Estimates for ideal, clean interfaces

| crystal | method | remark | W_sep [J m⁻²] |
|---|---|---|---|
| D0a Cu₃Al(100) on a face-centered cubic Th(100) substrate | ML-r²SCAN+rVV10 | - | 2.71 |
| cubic TaN(100) on a cubic BaTe(100) substrate | ML-r²SCAN+rVV10 | this method failed a lab check: work of separation | 0.77 |
| cubic BaNbO₃(111) on a trigonal SrMg₂N₂(0001) substrate | ML-r²SCAN+rVV10 | this method failed a lab check: work of separation | 1.83 |
| Fm-3m Cu(100) on P63/mmc Zr3Al3C5(0001) | ML-r²SCAN+rVV10 | - | 2.83 |